ML estimates for real and hypothetical materials:

## I4/mcm SrS2(100) on Fd-3m Ge(100), fit 2
ML-r2SCAN+rVV10 with HSE06 band edges results
barrier height for holes going from SrS₂ to Ge: -0.9 eV

## BiOF(001) on CuGaSe₂(110)
ML-r2SCAN+rVV10 with HSE06 band edges results
barrier height for holes going from BiOF to CuGaSe₂: -3.1 eV

## Fm-3m PbTe(100) on 6H SiC(0001)A, fit 2
ML-r2SCAN+rVV10 with HSE06 band edges results
barrier height for holes going from PbTe to SiC: 1.2 eV

## Te₄O₉(0001) on LaAsTe(001)
ML-r2SCAN+rVV10 with HSE06 band edges results
barrier height for holes going from Te₄O₉ to LaAsTe: -3.0 eV

## GaP(111)A on MoSe₂(0001)
ML-r2SCAN+rVV10 with HSE06 band edges results
barrier height for holes going from GaP to MoSe₂: 0.5 eV

## BiGaO₃(001) on Mg₂PN₃(100)
ML-r2SCAN+rVV10 with HSE06 band edges results
barrier height for holes going from BiGaO₃ to Mg₂PN₃: -0.9 eV

## HfSe₂(0001) on AcOCl(001)
ML-r2SCAN+rVV10 with HSE06 band edges results
barrier height for holes going from HfSe₂ to AcOCl: 1.7 eV

## Zn₂SnO₄(100) [spinel (110)] on NaNO₃(101̄1)
ML-r2SCAN+rVV10 with HSE06 band edges results
barrier height for holes going from Zn₂SnO₄ to NaNO₃: 1.3 eV

## BaMg₂As₂(0001) on PtS(100)
ML-r2SCAN+rVV10 with HSE06 band edges results
barrier height for holes going from BaMg₂As₂ to PtS: -0.1 eV

## LiZnP(110) on Bi₂MgO₆(110)
ML-r2SCAN+rVV10 with HSE06 band edges results
barrier height for holes going from LiZnP to Bi₂MgO₆: 1.6 eV

## CaO(100) on Sr₂SnS₄(010)
ML-r2SCAN+rVV10 with HSE06 band edges results
barrier height for holes going from CaO to Sr₂SnS₄: -0.2 eV

## LaAsTe(001) on InGaAs₂(100) [zincblende (110)]
ML-r2SCAN+rVV10 with HSE06 band edges results
barrier height for holes going from LaAsTe to InGaAs₂: 0.2 eV

## Fm-3m SrO(100) on Pnma Sb2Se3(101)
ML-r2SCAN+rVV10 with HSE06 band edges results
barrier height for holes going from SrO to Sb₂Se₃: 0.1 eV

## Fm-3m PbF2(110) on P4mm BaTiO3(210)
ML-r2SCAN+rVV10 with HSE06 band edges results
barrier height for holes going from PbF₂ to BaTiO₃: -1.1 eV

## AlP(110) on LaOF(100), fit 3
ML-r2SCAN+rVV10 with HSE06 band edges results
barrier height for holes going from AlP to LaOF: 2.8 eV

## hexagonal CuI(0001)A on LiZnN(110)
ML-r2SCAN+rVV10 with HSE06 band edges results
barrier height for holes going from CuI to LiZnN: 0.0 eV

## P63/mmc MoS2(0001) on R-3c Cr2O3(0001)
ML-r2SCAN+rVV10 with HSE06 band edges results
barrier height for holes going from MoS₂ to Cr₂O₃: 0.9 eV

## KH(110) on Sr₂Si(001)
ML-r2SCAN+rVV10 with HSE06 band edges results
barrier height for holes going from KH to Sr₂Si: -3.3 eV

## I4/mmm Ba4Sb2O(001) on Pmn21 Cu2CdSiSe4(110)
ML-r2SCAN+rVV10 with HSE06 band edges results
barrier height for holes going from Ba₄Sb₂O to Cu₂CdSiSe₄: 1.1 eV

## IrF₃(0001) on cubic SrZrO₃(100)
ML-r2SCAN+rVV10 with HSE06 band edges results
barrier height for holes going from IrF₃ to SrZrO₃: 0.4 eV

## RbLaSe₂(112̄0) on As₂Te₃(001)
ML-r2SCAN+rVV10 with HSE06 band edges results
barrier height for holes going from RbLaSe₂ to As₂Te₃: -1.0 eV

## Ba₂ZrS₄(001) on CaCO₃(101̄4)
ML-r2SCAN+rVV10 with HSE06 band edges results
barrier height for holes going from Ba₂ZrS₄ to CaCO₃: 2.1 eV

## LiBr(100) on B(101̄1)
ML-r2SCAN+rVV10 with HSE06 band edges results
barrier height for holes going from LiBr to B: -3.1 eV

## RbCaF₃(100) on MoSe₂(0001)
ML-r2SCAN+rVV10 with HSE06 band edges results
barrier height for holes going from RbCaF₃ to MoSe₂: -3.1 eV

## C2/m As2Te3(100) on Pnma BaI2(100)
ML-r2SCAN+rVV10 with HSE06 band edges results
barrier height for holes going from As₂Te₃ to BaI₂: 1.8 eV

## RbCl(100) on AgAlTe₂(101)
ML-r2SCAN+rVV10 with HSE06 band edges results
barrier height for holes going from RbCl to AgAlTe₂: -2.7 eV

## SiO₂(110) [I4̄2d] on CsAu(100)
ML-r2SCAN+rVV10 with HSE06 band edges results
barrier height for holes going from SiO₂ to CsAu: -4.7 eV

## C2/c Al2Ge2O7(110) on F-43m TaRuSb(110)
ML-r2SCAN+rVV10 with HSE06 band edges results
barrier height for holes going from Al₂Ge₂O₇ to TaRuSb: -3.8 eV

## R-3 ZnPdF6(0001) on R3c BiAlO3(11-20)
ML-r2SCAN+rVV10 with HSE06 band edges results
barrier height for holes going from ZnPdF₆ to BiAlO₃: -2.2 eV

## TiO₂(101) [P4₂/mnm] on GdScO₃(110)
ML-r2SCAN+rVV10 with HSE06 band edges results
remark: 4f levels left out
barrier height for holes going from TiO₂ to GdScO₃: 0.7 eV

## MgCN₂(011̄2) on Sr₃Sn₂O₇(100)
ML-r2SCAN+rVV10 with HSE06 band edges results
barrier height for holes going from MgCN₂ to Sr₃Sn₂O₇: 0.6 eV

## LiRhO₂(0001) on YFeO₃(001), fit 2
ML-r2SCAN+rVV10 with HSE06 band edges results
barrier height for holes going from LiRhO₂ to YFeO₃: 0.9 eV